Surrogate-model predictions

## Nb3Te(111)/CaMg2As2(0001)
estimated r²SCAN+rVV10 results
remark: this method failed a lab check: work of separation
work of interfacial separation: 2.25 J/m^2

## titanium diboride (0001)/dirhodium phosphide (111)
estimated r²SCAN+rVV10 results
work of interfacial separation: 4.74 J/m^2

## I41/amd Sn(110) on C2/m GaTe(20-1)
estimated r²SCAN+rVV10 results
remark: this method failed a lab check: work of separation
work of interfacial separation: 0.29 J/m^2

## cadmium(0001)/tantalum nitride (10−10) (tungsten carbide structure)
estimated r²SCAN+rVV10 results
remark: this method has passed no lab check, and failed one on pairs that react
work of separation (WoS): 0.95 J/m^2

## Fd-3m Ge(110) on Cmm2 V2MoO8(010)
estimated r²SCAN+rVV10 results
work of interfacial separation: 1.34 J/m^2

## Pm-3m NbRh3(100) on Pm-3m ZrRu(110)
estimated r²SCAN+rVV10 results
work of interfacial separation: 4.53 J/m^2

## fcc cobalt(110)/yttrium tantalate (010)
estimated r²SCAN+rVV10 results
remark: this method failed a lab check: work of separation
work of interfacial separation: 1.22 J/m^2

## Hf(0001) on TiO2(100) (rutile structure)
estimated r²SCAN+rVV10 results
remark: this method failed a lab check: a work of adhesion's change between two substrates
work of separation (WoS): 2.76 J/m^2